compound; symmetry; theory; result
BiFePd; No. 216; ML-r2SCAN+rVV10; ωp 3.51 eV
In3La2Mg; No. 12; ML-DFT-r2SCAN; ωp 2.31 eV
AsPbPd5; No. 123; ML-DFT-r2SCAN; ωp 4.04 eV
AlFe8Hf3; No. 160; ML-DFT-r2SCAN; ωp 2.71 eV
RbAu2Sb2; C2/m; ML-r2SCAN+rVV10; ωp 3.78 eV
Ba6InSn2; No. 71; ML-DFT-r2SCAN; ωp 1.26 eV
HfNb2Al; P21/m; ML-DFT-r2SCAN; ωp 4.09 eV
Au4CdPd4; No. 139; ML-DFT-r2SCAN; ωp 5.99 eV
CrFe2Pd9; No. 165; ML-DFT-r2SCAN; ωp 3.84 eV
Hf2Ni3Rh4; No. 12; ML-DFT-r2SCAN; ωp 3.40 eV
Al2ZnZr2; No. 12; ML-DFT-r2SCAN; ωp 2.86 eV
Fe3Mo5P5Ru2; No. 11; ML-DFT-r2SCAN; ωp 1.89 eV
AuMg2Pd3; No. 65; ML-DFT-r2SCAN; ωp 5.78 eV
Ga24NiRh7Sc32; No. 123; ML-DFT-r2SCAN; ωp 2.28 eV
AlMgPt2; No. 6; ML-DFT-r2SCAN; ωp 6.37 eV
B2NbNi3; No. 191; ML-DFT-r2SCAN; ωp 4.87 eV
CoMn5; No. 164; ML-DFT-r2SCAN; ωp 3.35 eV
Ti5Ru4Rh; P4/mmm; ML-DFT-r2SCAN; ωp 3.87 eV
Pt9Ta2Zr; No. 166; ML-DFT-r2SCAN; ωp 2.52 eV
Ba3Bi2O9Pb; No. 12; ML-r2SCAN, from the Fermi surface; ⟨ωp⟩ 2.44 eV
Al6In4Y6Zr; No. 9; ML-r2SCAN, from the Fermi surface; ⟨ωp⟩ 2.13 eV
Au2BaLa6Sr2Zn4; No. 6; ML-DFT-r2SCAN; ωp 1.83 eV
Y2Ru4Ge3P; P3; ML-DFT-r2SCAN; ωp 2.62 eV
Cr2N3Zr2; No. 12; ML-DFT-r2SCAN; ωp 2.36 eV